# Output of a DFT surrogate (not first-principles results)

Calculations on YScAl2S6 (space group C2/c) with ML-r2SCAN+rVV10 yield a phonon free energy at 298 K of 8 meV/atom.
Calculations on PdS (space group P42/mmc) with ML-DFT-r2SCAN yield a largest gap in the phonon spectrum of 46 cm-1.
Calculations on Ge2SbNbO6 (space group Fm-3m) with ML-r2SCAN+SOC yield an α (VB spin splitting) of 0.0000 eV Å.
With ML-r2SCAN+rVV10, we obtain for I-42m Cu2ZnGeS4(110) on F-43m GaP(100) a minimum atom–atom distance between film and substrate of 2.20 Å.
Calculations on Ag2CuSeO4 (space group P-1) (calculated at 300 K) with ML-DFT-r2SCAN yield a volumetric heat capacity at constant volume of 2.42 MJ/(m³ K).
Calculations on Ca6Au2P (space group Fmmm) with ML-r2SCAN+rVV10 yield a resistivity scaling figure of merit ρλ for the best axis of 22.8 ×10⁻¹⁶ Ω m².
Calculations on Li3Zn2AuO6 (space group C2/m) with ML-r2SCAN shifted to the HSE06 gap yield a direct contribution to the absorption coefficient at 589 nm of 0.0 per μm.
Calculations on CaFe(SO4)2 (space group C2/m) with ML-DFT-HSE06 yield an index of refraction of 1.619.
Calculations on YZrPaN3 (space group P21/m) with ML-DFT-r2SCAN yield a ρλ of 26.2 ×10⁻¹⁶ Ω m².
With ML-r2SCAN+rVV10 shifted to the HSE06 gap, we obtain for O23H18Ag2N12 (space group P1) a n_∞ of 1.69.
Calculations on Ta2O3(SeO3)2 (space group P21/c) with ML-DFT-r2SCAN yield an estimated derivative of the band gap with respect to ln V of -0.77 eV.
With ML-DFT-r2SCAN, we obtain for La6Rh4Cu (space group I-42m) a ρλ of 27.2 ×10⁻¹⁶ Ω m².